These calculated values have been blurred a little, so none is exact.

If you need the charge-state transition level (1−/2−) referenced to the VBM for the complex formed by N at the S position and Ti at the Mo position in 2H-MoS$_{2}$, approximate hybrid DFT (HSE06) gives 0.88 eV.
Entry for Bi in place of Ge or Si at the interface of Ge on Si0.25Ge0.75(001) (1.59×10¹⁴ per cm²) (remark: the alloy is an ordered stand-in): approximate DFT (r2SCAN) E(impurity at interface) − E(impurity in bulk Ge) = -0.09 eV.
With the approximate DFT (r2SCAN) functional, the activation barrier for migration along the (0 0 1) plane (upper bound) for Ca interstitial migration in monoclinic Al$_{2}$O$_{3}$ (C2/m, θ-phase, q=+2) works out to about 2.8 eV.
Approximate HSE06+SOC puts the valence band offset of In$_{0.125}$Al$_{0.125}$Ga$_{0.75}$As with respect to In$_{0.4375}$Al$_{0.5625}$As$_{0.0625}$P$_{0.9375}$ for an In$_{0.125}$Al$_{0.125}$Ga$_{0.75}$As/In$_{0.4375}$Al$_{0.5625}$As$_{0.0625}$P$_{0.9375}$ heterostructure on a (001) GaAs substrate at about 0.59 eV.
As for the complex formed by Sr at the Hf position and Sr at the Hf position in monoclinic HfO$_{4}$Zr (Pc, alloy in an ordered configuration) (remark: Sr_Hf–Sr_Hf(-4) can rearrange into a lower defect), the charge-state transition level (2−/4−) under the CBM with approximate hybrid DFT (HSE06) comes out at 3.91 eV.
The value we adopt for the approximate r2SCAN with HSE06 band edges Schottky barrier to the conduction band of a VSb$_{2}$/3C-SiC(110) stack (remark: this method failed its lab check) is 0.4 eV.
The short answer is that the approximate r2SCAN+rVV10 unrelaxed W$_{sep}$ for a Pt(110) contact to 1L-PdSe$_{2}$ is 2.14 J m⁻².
